These calculated values have been blurred a little, so none is exact.

For In in a void of the film (site 1, with 1 Ge and 4 Si as neighbours) at a contact of amorphous Ti0.33(Si,Ge)0.67 on Si0.5Ge0.5, sample 3, the shift in the Schottky barrier for electrons expected from approximate r²SCAN (VASP, relaxed, spin orbit: False) is about -0.14 eV.
With exchange and correlation described by approximate HSE06 (Ansatz, unrelaxed), the shift in the Schottky barrier for electrons for substitutional P on Si site 4 of plane 2, with 4 Si nearest neighbors, in sample 2 of an amorphous Pt<sub>0.50</sub>Si<sub>0.50</sub> contact to Si is -0.59 eV.
The approximate HSE06 (Ansatz, unrelaxed, k points: 2, spin orbit: False) result for the shift in the Schottky barrier for electrons of Sn_Si at the a-Ti<sub>0.50</sub>Si<sub>0.50</sub>/Si contact (sample 10, plane 1, site 2, neighbours: 2 Ti, 2 Si) is about -0.02 eV.
For substitutional Sb on Si site 1 of plane 3, with 4 Si nearest neighbors, in sample 4 of an amorphous Pt<sub>0.50</sub>Si<sub>0.50</sub> contact to Si, the shift in the Schottky barrier for electrons at the approximate HSE06 + spin-orbit coupling level of theory is -0.74 eV.
Within approximate r²SCAN (VASP, relaxed, k points: 4), the shift in the Schottky barrier for electrons for the P_Si defect coordinated to 2 Ge and 2 Si at site 1 in plane 1 of Si<sub>0.5</sub>Ge<sub>0.5</sub>/a-Ti<sub>0.33</sub>(Si,Ge)0.67 junction sample 2 comes to about -0.13 eV.
The shift in the Schottky barrier for electrons that approximate HSE06 + spin-orbit coupling assigns to the P dopant occupying void site 3, surrounded by 4 Ti and 4 Si atoms, in the film of amorphous-Ti<sub>0.50</sub>Si<sub>0.50</sub>-on-Si contact sample 17 is about 0.06 eV.
Evaluating the shift in the Schottky barrier for electrons for a substitutional sulfur dopant at the a-Ti<sub>0.50</sub>(Si,Ge)0.50-on-Si<sub>0.5</sub>Ge<sub>0.5</sub> contact (wide sample 3, atomic layer 4, Si site 3, neighbouring atoms: 2 Ge and 2 Si) with approximate r²SCAN (VASP, relaxed) gives -0.3 eV.
The approximate r²SCAN (VASP, relaxed) number for the shift in the Schottky barrier for electrons of substitutional Sb on Si site 1 of plane 4, with 4 Si nearest neighbors, in sample 1 of an amorphous Pt<sub>0.50</sub>Si<sub>0.50</sub> contact to Si is about -1.09 eV.
With the approximate r²SCAN (VASP, relaxed) functional, the shift in the Schottky barrier for electrons for substitutional B on Si site 1 of plane 3, with 4 Si nearest neighbors, in sample 3 of an amorphous Co<sub>0.50</sub>Si<sub>0.50</sub> contact to Si works out to 0.5 eV.
For the C_Si defect coordinated to 2 Ge and 2 Si at site 1 in plane 4 of Si<sub>0.5</sub>Ge<sub>0.5</sub>/a-Ti<sub>0.62</sub>(Si,Ge)0.38 junction sample 1, the approximate r²SCAN (VASP, relaxed, k points: 4) shift in the Schottky barrier for electrons is about -0.19 eV.
For the shift in the Schottky barrier for electrons for the Sn_Si defect coordinated to 1 Ge and 3 Si at site 1 in plane 3 of Si<sub>0.5</sub>Ge<sub>0.5</sub>/a-Ti<sub>0.33</sub>(Si,Ge)0.67 junction sample 3, the approximate HSE06 + spin-orbit coupling value is 0.1 eV.
System: substitutional As on Ge site 1 of plane 3, with 4 Ge nearest neighbors, in sample 2 of an amorphous Ti<sub>0.50</sub>Ge<sub>0.50</sub> contact to Ge; functional: approximate HSE06 + spin-orbit coupling; shift in the Schottky barrier for electrons: -0.38 eV.
Next is substitutional Sb on Si site 4 of plane 2, with 4 Si nearest neighbors, in sample 2 of an amorphous Mo<sub>0.33</sub>Si<sub>0.67</sub> contact to Si, where approximate r²SCAN (Ansatz, on VASP's structure, spin orbit: False) puts the shift in the Schottky barrier for electrons at about -0.28 eV.
The entry for the Ga_Si defect coordinated to 1 Ge and 3 Si at site 1 in plane 1 of Si<sub>0.5</sub>Ge<sub>0.5</sub>/a-Ti<sub>0.33</sub>(Si,Ge)0.67 junction sample 3 records the approximate HSE06 + spin-orbit coupling shift in the Schottky barrier for electrons as 0.27 eV.
